Calculated results with some random noise added

At the approximate HSE06 level, C on O's site next to Ga on Si's site in α-quartz SiO2 (remark: C_O–Ga_Si can rearrange into a lower defect) shows a thermodynamic charge transition level (0/-1) from the valence band of 3.79 eV. At the approximate HSE06 level, Ti replacing a Hf atom paired with an O interstitial in monoclinic HfO2 shows a +1/0 level, VBM-referenced of 1.61 eV. According to approximate HSE06, a complex of Cl in place of one O atom and a missing Al atom in α-Al2O3 (remark: Cl_O–v_Al can rearrange into a lower defect) has a -1/-2 thermodynamic level (from VBM) of 1.9 eV. At the approximate HSE06 level, the first-neighbour pair formed by the O interstitial and a single O interstitial in Hf0.5Zr0.5O2 in hafnia's polar orthorhombic form, with Hf and Zr in alternate (001) planes shows a +2/0 level, VBM-referenced of 0.74 eV. According to approximate HSE06, substitutional W on the In sublattice paired with a vacancy on the Ga site in InGaZnO4 (P2/m) (an ordered alloy) (remark: W_In–v_Ga can rearrange into a lower defect) has a transition level for +2/+1 relative to the VBM of 0.37 eV. At the approximate HSE06 level, Sn in place of one Ga atom beside a Ge atom occupying a Ga site in β-Ga2O3 (remark: at or just beyond a band edge in HSE06) shows a E(+2/0) − E_VBM of 4.25 eV. According to approximate HSE06, Sn on Ga's site next to Te on As's site in zinc-blende GaAs (F-43m) has a position of the +2/0 level above the VBM of 1.26 eV. At the approximate HSE06 level, the C vacancy and a single P atom replacing C on neighbouring sites in 4H-SiC shows a location of ε(+3/+2) above the valence band edge of 0.46 eV.